Estimated by a model fitted to DFT

{"compound": "cotunnite-type BaH₂(100) covered by cubic RbF(100)", "method": "estimated r2SCAN+rVV10", "work of separation [J m-2]": 0.42}
{"compound": "Pm-3n Mo3Ge(100) on Fm-3m HgPo(100)", "method": "estimated r2SCAN+rVV10", "work of separation [J m-2]": 2.58}
{"compound": "trigonal Mg₃Sb₂(011̄1) covered by trigonal SrMg₂Sb₂(0001)", "method": "estimated r2SCAN+rVV10", "work of separation [J m-2]": 0.61}
{"compound": "Pnnm CrB4(100) on I-42d AgGaSe2(110)", "method": "estimated r2SCAN+rVV10", "remark": "this method failed a lab check: work of separation", "work of separation [J m-2]": 2.62}
{"compound": "Sc(0001) on YF₃(111)", "method": "estimated r2SCAN+rVV10", "remark": "this method failed a lab check: a work of adhesion's change between two substrates", "work of separation [J m-2]": 1.22}
{"compound": "hexagonal PtSb(101̄0) covered by cubic La(111)", "method": "estimated r2SCAN+rVV10", "work of separation [J m-2]": 2.79}
{"compound": "P6/mmm TiB2(0001) on Fm-3m Ag(111)", "method": "estimated r2SCAN+rVV10", "work of separation [J m-2]": 3.72}
{"compound": "Al₃Sc(111) on rutile-type TiO₂(110)", "method": "estimated r2SCAN+rVV10", "remark": "this method failed a lab check: a work of adhesion's change between two substrates", "work of separation [J m-2]": 1.83}
{"compound": "Cmcm ZrSi(001) on P63/mmc MgMoN2(10-10)", "method": "estimated r2SCAN+rVV10", "remark": "this method failed a lab check: work of separation", "work of separation [J m-2]": 1.59}
{"compound": "cubic SrTiO₃(100) covered by tetragonal Nb₃B₂(100)", "method": "estimated r2SCAN+rVV10", "remark": "this method failed a lab check: work of separation", "work of separation [J m-2]": 2.32}
{"compound": "cubic Na₂S(110) covered by cubic Ge(110)", "method": "estimated r2SCAN+rVV10", "work of separation [J m-2]": 0.84}
{"compound": "Pm-3m VIr3(110) on Pm-3m NbRh3(110)", "method": "estimated r2SCAN+rVV10", "work of separation [J m-2]": 7.1}